Estimated by a model fitted to DFT

We ran ML-estimated r2SCAN+rVV10 on cubic V3Ge (100) on top of face-centered cubic Ni (111) and found that its ideal work of separation is 4.39 J/m2.

We ran ML-estimated r2SCAN+rVV10 on R3m NiS(11-20) on Fd-3m Lu2Ti2O7(110) (remark: this method failed a lab check: work of separation) and found that its ideal work of separation is 0.6 J/m2.

We ran ML-estimated r2SCAN+rVV10 on orthorhombic Ag3Sn (021) on top of hexagonal YB2 (10-10) and found that its ideal work of separation is 2.4 J/m2.

When fcc Cu (100) on top of orthorhombic PbO (100) is calculated with ML-estimated r2SCAN+rVV10 (remark: this method failed a lab check: work of separation), the ideal work of separation is 0.83 J/m2.

When hexagonal MnBi (10-10) on top of tetragonal Ba2ZnN2 (110) is calculated with ML-estimated r2SCAN+rVV10 (remark: this method failed a lab check: work of separation), the ideal work of separation is 0.8 J/m2.

We ran ML-estimated r2SCAN+rVV10 on Fm-3m Ni(100) on I-42d CuPN2(101) (remark: this method failed a lab check: work of separation) and found that its ideal work of separation is 2.26 J/m2.

We ran ML-estimated r2SCAN+rVV10 on rhombohedral Y2C (0001) on top of orthorhombic BaAg2 (112) and found that its ideal work of separation is 1.61 J/m2.

We ran ML-estimated r2SCAN+rVV10 on cubic CoSi2 (110) on top of tetragonal Hf5Te4 (100) and found that its ideal work of separation is 1.56 J/m2.